This document contains no calculations or measurements, only machine-learned estimates of what each named method would give. Some random noise has been added.

The work of separation that ML-predicted r2SCAN+rVV10 assigns to the Sn(100)-on-CeO2(111) (fluorite structure) interface carrying 5.2 atoms of C per square nanometre (remark: this method failed a lab check: a work of adhesion's change between two substrates) is 0.7 J/m2.
With exchange and correlation described by ML-predicted r2SCAN+rVV10, the relaxed work of separation for an overlayer of Ir(111) on GeO2(0001) (quartz structure) with Cr impurities at 4.8e14 cm⁻² at the buried interface (remark: this method failed a lab check: a work of adhesion's change between two substrates) is 1.3 J/m².
Here the relaxed work of adhesion for an interface holding 2.4 atoms/nm² of P between In(101) and Ni2Si(210) (Co2Si structure) (remark: not checked against measurements) is given by ML-predicted r2SCAN as 1.43 J/m².
For the Ru(0001)/spinel-type MgGa2O4(001) boundary decorated with an amount of F equivalent to 0.71 ML (remark: this method failed a lab check: a work of adhesion's change between two substrates), the ML-predicted r2SCAN+rVV10 work of separation after relaxation is about 0.5 J/m2.
The ML-predicted r2SCAN result for the impurity-modified work of separation of the Mg(0001)/rock salt-type TiN(001) stack with Mn at 12.2 atoms per nm² between the layers (remark: not checked against measurements) is 2.5 J/m².
For reference, the ML-predicted r2SCAN+rVV10 relaxed work of adhesion for Cu3Au(111) on Al-ended Ti2AlN(0001) (211 MAX structure) with 3.0 atoms of H per square nanometre where the two meet (remark: this method has passed no lab check, and failed one on pairs that react) is 2.75 J/m2.
The short answer is that the ML-predicted r2SCAN relaxed separation work for the Rh(001)/HfO2(101) (tetragonal zirconia structure) junction incorporating S at an areal density of 7.4 nm^-2 (remark: not checked against measurements) is about 0.06 J/m².
For a system consisting of an interface holding 0.88 ML of B between Ag(001) and SrO(001) (rock salt structure) (remark: this method failed a lab check: a work of adhesion's change between two substrates), the ML-predicted r2SCAN+rVV10 relaxed separation work is 1.48 J/m².
For a system consisting of Rh(111)/orthorhombic perovskite-type LaScO3(001) with 1/4 ML of O between film and substrate (remark: this method failed a lab check: a work of adhesion's change between two substrates), the ML-predicted r2SCAN+rVV10 work of separation (relaxed separated slabs minus the joined interface, per unit area, with the impurity on its preferred side) is 1.65 J/m2.
The predicted interfacial work of separation (both surfaces relaxed, impurity retained by the one that binds it more strongly) for the Mg(0001)/rock salt-type TiN(001) interface after the addition of S at 0.89 monolayer coverage (remark: not checked against measurements), using ML-predicted r2SCAN, is 0.53 J/m².
Modelling a layer of Cu(001) on a substrate of MgF2(110) (rutile structure) with Cr at a dose of 7.6e14 cm^-2 sandwiched between them (remark: not checked against measurements) with ML-predicted r2SCAN, one finds that the relaxed separation work (lower of the values for leaving the impurity on the film or on the substrate) is about 0.63 J/m².
At the ML-predicted r2SCAN+rVV10 level, the interfacial work of separation (both surfaces relaxed, impurity retained by the one that binds it more strongly) for Bi(0001) in contact with Al-ended Nb2AlC(0001) (211 MAX structure) across an interface containing Cl impurities at 1.3e15 cm⁻² (remark: this method has passed no lab check, and failed one on pairs that react) is 0.7 J/m2.
If you need the relaxed adhesion energy (work per area to split the interface, minimized over which surface keeps the impurity) for Pt(001) in contact with matlockite-type BiOCl(001) across an interface containing an amount of Cl equivalent to 0.20 ML (remark: this method failed a lab check: a work of adhesion's change between two substrates), ML-predicted r2SCAN+rVV10 gives about 0.42 J/m².
What does ML-predicted r2SCAN give for the impurity-modified work of separation of In(101) on zircon-type ScPO4(100) with a sheet density of 5.3e14 Cl atoms per cm² between them (remark: not checked against measurements)? 0.4 J/m².
Q: What is the ML-predicted r2SCAN impurity-modified work of separation for an interface holding Cr at 1/4 monolayer coverage between NiAl(110) and Ti2N(110) (anti-rutile structure) (remark: not checked against measurements)? A: 3.19 J/m².
Here the work of separation (relaxed separated slabs minus the joined interface, per unit area, with the impurity on its preferred side) for RuAl(110) on IrO2(110) (rutile structure) with F at 10.0 atoms per nm² between them (remark: this method has passed no lab check, and failed one on pairs that react) is given by ML-predicted r2SCAN+rVV10 as 1.52 J/m2.
The ML-predicted r2SCAN+rVV10 work of separation (relaxed separated slabs minus the joined interface, per unit area, with the impurity on its preferred side) for In(101) deposited over C at an areal density of 11.0 nm^-2 on C49-type ZrSi2(001) (remark: this method has passed no lab check, and failed one on pairs that react) is about 0.66 J/m2.
